Crystal	Method	Remark	Result
β-In0.25Ga1.75O3/β-AlIn0.25Ga0.75O3 on β-Al0.25Ga1.75O3(010)	an ML model of a dielectric-dependent hybrid + SOC	this method failed a lab check	conduction band step from β-In0.25Ga1.75O3 to β-AlIn0.25Ga0.75O3 0.9 eV
β-AlGaO3/β-(Al0.375Ga0.625)2O3 heterostructure, coherently strained to (001)-oriented β-Al1.25Ga0.75O3	an ML model of a dielectric-dependent hybrid + SOC	this method failed a lab check	conduction band step from β-AlGaO3 to β-Al0.75Ga1.25O3 -0.3 eV
AgNb0.5Sb0.5O3/BaTiO3 on SrTiO3(001)	an ML model of a dielectric-dependent hybrid + SOC	this method failed a lab check	conduction band step from AgNb0.5Sb0.5O3 to BaTiO3 -0.2 eV
β-Al1.25In0.5Ga0.25O3/β-Al0.5In0.25Ga1.25O3 on β-Al0.25Ga1.75O3(−201)	an ML model of a dielectric-dependent hybrid + SOC	this method failed a lab check	conduction band step from β-Al1.25In0.5Ga0.25O3 to β-Al0.5In0.25Ga1.25O3 -0.3 eV
SrSnO3/Y0.5Bi0.5Al0.25Sc0.75O3 on KNb0.75Sb0.25O3(001)	an ML model of a dielectric-dependent hybrid + SOC	this method failed a lab check	conduction band step from SrSnO3 to Y0.5Bi0.5Al0.25Sc0.75O3 1.3 eV
BiAl0.75Sc0.25O3/AgTaO3 on Na0.5Ag0.5Ta0.5Nb0.5O3(001)	an ML model of a dielectric-dependent hybrid + SOC	this method failed a lab check	conduction band step from BiAl0.75Sc0.25O3 to AgTaO3 0.2 eV
KTaO3/LaAl0.75Y0.25O3 heterostructure, coherently strained to (001)-oriented SrTiO3	an ML model of a dielectric-dependent hybrid + SOC	this method failed a lab check	conduction band step from KTaO3 to LaAl0.75Y0.25O3 2.7 eV
LaAl0.75Sc0.25O3/KTaO3 heterostructure, coherently strained to (001)-oriented KTaO3	an ML model of a dielectric-dependent hybrid + SOC	this method failed a lab check	conduction band step from LaAl0.75Sc0.25O3 to KTaO3 -2.3 eV
Ba0.5Ca0.5ZrO3/PbHfO3 on Ba0.5Pb0.5Hf0.5Ti0.5O3(001)	an ML model of a dielectric-dependent hybrid + SOC	this method failed a lab check	conduction band step from Ba0.5Ca0.5ZrO3 to PbHfO3 -1.0 eV
KNbO3/PbZr0.5Ti0.5O3 heterostructure, coherently strained to (001)-oriented PrScO3	an ML model of a dielectric-dependent hybrid + SOC	this method failed a lab check	conduction band step from KNbO3 to PbZr0.5Ti0.5O3 1.1 eV
LaAl0.5Sc0.5O3/SrSnO3 heterostructure, coherently strained to (001)-oriented LaScO3	an ML model of a dielectric-dependent hybrid + SOC	this method failed a lab check	conduction band step from LaAl0.5Sc0.5O3 to SrSnO3 -2.6 eV
KNbO3/SrSn0.5Ti0.5O3 heterostructure, coherently strained to (001)-oriented Sr0.5Pb0.5SnO3	an ML model of a dielectric-dependent hybrid + SOC	this method failed a lab check	conduction band step from KNbO3 to SrSn0.5Ti0.5O3 1.8 eV